According to ML-DFT-r2SCAN, LaCrMnC2 (C2/m) has a ρ0 × λ of 30.5 ×10⁻¹⁶ Ω m².
At the ML-DFT-r2SCAN level, Ba3ScHf2As6 (C2/m) shows a ρ0 × λ of 42.4 ×10⁻¹⁶ Ω m².
At the ML-r2SCAN+rVV10 level, Sc5SiTe5 (C2/m) shows a ρ0 × λ of 38.1 ×10⁻¹⁶ Ω m².
According to ML-DFT-r2SCAN, CaPtNi6 (P4/mmm) has a ρ0 × λ of 11.3 ×10⁻¹⁶ Ω m².
According to ML-DFT-r2SCAN, Al5Zn5PdRh4Au (I4/mmm) has a ρ0 × λ of 13.5 ×10⁻¹⁶ Ω m².
At the ML-DFT-r2SCAN level, Mn3Si (Pm-3n) shows a ρ0 × λ of 20.8 ×10⁻¹⁶ Ω m².
At the ML-DFT-r2SCAN level, Ti2AgC (R-3m) shows a ρ0 × λ of 15.9 ×10⁻¹⁶ Ω m².
At the ML-DFT-r2SCAN level, Sc3Zr3NiSb2 (P-62m) shows a ρ0 × λ of 21.2 ×10⁻¹⁶ Ω m².